{"formula": "rhombohedral GeAs2Se4", "sg": "R-3m", "case": "substitutional fluorine on the selenium site (FSe)", "xc": "an ML model of the study of a defect (r²SCAN+rVV10, against HSE06's band edges)", "remark": "further charges may be stable", "defect formation enthalpy at mid-gap EF under the growth conditions most favourable to the defect [eV]": 0.7}
{"formula": "Sr3Al2P4", "sg": "Pnnm", "case": "interstitial Li", "xc": "an ML model of the study of a defect (r²SCAN+rVV10, against HSE06's band edges)", "remark": "further charges may be stable", "defect formation enthalpy at mid-gap EF under the growth conditions most favourable to the defect [eV]": 0.2}
{"formula": "cubic PdYSb", "sg": "F-43m", "case": "substitutional nitrogen on the antimony site (NSb), in the growth that favours it most", "xc": "ML-r²SCAN with HSE06 band edges", "remark": "further charges may be stable", "defect formation energy E^f for a mid-gap Fermi level [eV]": 4.2}
{"formula": "orthorhombic CuMgP", "sg": "Pnma", "case": "substitutional actinium on the phosphorus site (AcP), in the growth that favours it most", "xc": "ML-r²SCAN with HSE06 band edges", "remark": "further charges may be stable", "defect formation energy E^f for a mid-gap Fermi level [eV]": 5.9}
{"formula": "orthorhombic InCuY2S4", "sg": "Cmcm", "case": "copper-site vacancy (VCu), in the growth that favours it most", "xc": "ML-r²SCAN with HSE06 band edges", "remark": "further charges may be stable", "defect formation energy E^f for a mid-gap Fermi level [eV]": 0.0}
{"formula": "monoclinic Ac2SiO5", "sg": "C2/c", "case": "substitutional sulfur on the oxygen site (SO), in the growth that favours it most", "xc": "ML-r²SCAN with HSE06 band edges", "remark": "further charges may be stable", "defect formation energy E^f for a mid-gap Fermi level [eV]": 1.2}
{"formula": "tetragonal TlBa3S4Br", "sg": "I4/mcm", "case": "thallium-site vacancy (VTl), in the growth that favours it most", "xc": "ML-r²SCAN+rVV10 with HSE06 band edges", "remark": "further charges may be stable", "defect formation energy E^f for a mid-gap Fermi level [eV]": 1.6}
{"formula": "trigonal GaInCu2O4", "sg": "P-3m1", "case": "substitutional magnesium on the gallium site (MgGa), in the growth that favours it most", "xc": "ML-r²SCAN with HSE06 band edges", "remark": "further charges may be stable", "defect formation energy E^f for a mid-gap Fermi level [eV]": 0.0}
{"formula": "monoclinic HgAg2GeS4", "sg": "Pc", "case": "substitutional aluminum on the germanium site (AlGe), in the growth that favours it most", "xc": "ML-r²SCAN with HSE06 band edges", "remark": "further charges may be stable", "defect formation energy E^f for a mid-gap Fermi level [eV]": 0.4}
{"formula": "tetragonal SnCd2SiP4", "sg": "I-4", "case": "silicon-site vacancy (VSi), in the growth that favours it most", "xc": "ML-r²SCAN with HSE06 band edges", "remark": "further charges may be stable", "defect formation energy E^f for a mid-gap Fermi level [eV]": 1.5}
{"formula": "AgZn2AlTe4", "sg": "I-42m", "case": "Mg on Zn's site, in the growth that favours it most", "xc": "ML-r²SCAN+rVV10 with HSE06 band edges", "remark": "further charges may be stable", "defect formation energy E^f for a mid-gap Fermi level [eV]": 0.1}
{"formula": "tetragonal AlCuS2", "sg": "I-42d", "case": "substitutional zirconium on the copper site (ZrCu), in the growth that favours it most", "xc": "ML-r²SCAN with HSE06 band edges", "remark": "further charges may be stable", "defect formation energy E^f for a mid-gap Fermi level [eV]": 3.7}
{"formula": "triclinic NbBiO4", "case": "hydrogen at an interstitial site (H_i)", "xc": "an ML model of the study of a defect (r²SCAN, against HSE06's band edges)", "remark": "further charges may be stable", "defect formation enthalpy at mid-gap EF under the growth conditions most favourable to the defect [eV]": 0.2}
{"formula": "tetragonal Hf3GeO8", "sg": "I-42m", "case": "magnesium at an interstitial site (Mg_i)", "xc": "an ML model of the study of a defect (r²SCAN, against HSE06's band edges)", "remark": "further charges may be stable", "defect formation enthalpy at mid-gap EF under the growth conditions most favourable to the defect [eV]": 3.8}
{"formula": "hexagonal BeTe", "sg": "P6_3mc", "case": "hydrogen at an interstitial site (H_i)", "xc": "an ML model of the study of a defect (r²SCAN, against HSE06's band edges)", "remark": "further charges may be stable", "defect formation enthalpy at mid-gap EF under the growth conditions most favourable to the defect [eV]": 1.6}
{"formula": "hexagonal ScYO3", "sg": "P6_3cm", "case": "substitutional fluorine on the oxygen site (FO), in the growth that favours it most", "xc": "ML-r²SCAN with HSE06 band edges", "remark": "further charges may be stable", "defect formation energy E^f for a mid-gap Fermi level [eV]": -1.9}